Approximate values: calculated results with some random noise added.

With approximate DFT (r2SCAN), the segregation energy from bulk Ge for a substitutional C impurity (Ge or Si site) at the Ge-on-Si(111) interface (0.65×10¹⁴ per cm²) is -0.18 eV.
Checked the approximate hybrid DFT (HSE06) E<sub>bind</sub> (neutral pair from neutral constituents, positive if bound) for Ca on Al's site next to Ti on Al's site in α-Al2O3 (R-3c) and got 3.5 eV.
The approximate hybrid DFT (HSE06) prediction for the migration barrier for 3D percolation of interstitial Sb (Sb<sub>i</sub>) diffusion in bixbyite In<sub>2</sub>O<sub>3</sub> (charge state +5) (remark: In r2SCAN a form with the displaced host atom further from the guest, or the host further rearranged, lies up to 1.4 eV below the lowest compact form) is 1.90 eV.
The approximate r2SCAN+rVV10 with HSE06 band edges prediction for the CBO (YN − PbTiO<sub>3</sub>) of Fm-3m YN(100) on Pm-3m PbTiO3(100) is about -1.1 eV.
Entry for 1L-PtTe<sub>2</sub>/1L-PtSe<sub>2</sub> (remark: this method failed a lab check: barrier for holes): approximate r2SCAN+rVV10 with HSE06 band edges VBO (PtSe<sub>2</sub> − PtTe<sub>2</sub>) = -1.06 eV.
Question: For Be/4H-SiC(0001) (remark: this method failed its lab check), what is the n-type Schottky barrier height in approximate r2SCAN with HSE06 band edges? Answer: 0.99 eV.
If approximate r2SCAN+rVV10 with HSE06 band edges is used for a NbGa<sub>3</sub>(112) (I4/mmm)/GeSb<sub>2</sub>Te<sub>4</sub>(0001) (R-3m) stack (remark: this method failed a lab check: a barrier's change between two metals on one substrate), the resulting p-type Schottky barrier height is about -0.08 eV.
